A fitted model's guesses for possibly hypothetical materials (not calculations).

| compound | functional | remark | formation energy per atom [eV per atom] |
|---|---|---|---|
| glassy SiTaScOx (Si:Ta:Sc = 70:25:5) | ML-r2SCAN | a learned potential made the glass | -2.95 |
| glassy SrSiOx (Sr:Si = 65:35) | ML-r2SCAN | a learned potential made the glass | -3.17 |
| glassy SiMgScOx (Si:Mg:Sc = 57:30:13) | ML-r2SCAN | a learned potential made the glass | -3.02 |
| amorphous Mg32Sb26Ti24Y18 oxide | ML-r2SCAN | a learned potential made the glass | -2.82 |
| glassy SrSiAlTaOx (Sr:Si:Al:Ta = 30:26:26:18) | ML-r2SCAN | a learned potential made the glass | -3.14 |
| amorphous Se66Mg34 oxynitride with 20% N | ML-r2SCAN | a learned potential made the glass | -1.69 |
| glassy SiYScAlOx (Si:Y:Sc:Al = 41:41:11:7) | ML-r2SCAN | a learned potential made the glass | -3.39 |
| amorphous Ge11S89 | ML-r2SCAN+D3 | a learned potential made the glass | -0.05 |
| amorphous Ta42Si39Mg19 oxynitride with 40% N | ML-r2SCAN | a learned potential made the glass | -2.11 |
| glassy Ga–Si–Se (72 at.% Ga, 22 at.% Si and 6 at.% Se) | ML-r2SCAN+D3 | a learned potential made the glass | -0.44 |
| amorphous Si45Sr44Y11 oxynitride with 19% N | ML-r2SCAN | a learned potential made the glass | -2.85 |
| amorphous Al56Ta34Si10 oxide | ML-r2SCAN | a learned potential made the glass | -3.03 |
| glassy Si-Mg-O-N (cation ratio Si:Mg = 54:46, N/(N+O) = 0.24) | ML-r2SCAN | a learned potential made the glass | -2.44 |
| glassy Ge–As–Se (21 at.% Ge, 9 at.% As and 70 at.% Se) | ML-r2SCAN+D3 | a learned potential made the glass | -0.12 |
| glassy Ge–Se (9 at.% Ge and 91 at.% Se) | ML-r2SCAN+D3 | a learned potential made the glass | 0.02 |
| glassy Ge–As–S (39 at.% Ge, 32 at.% As and 29 at.% S) | ML-r2SCAN+D3 | a learned potential made the glass | -0.03 |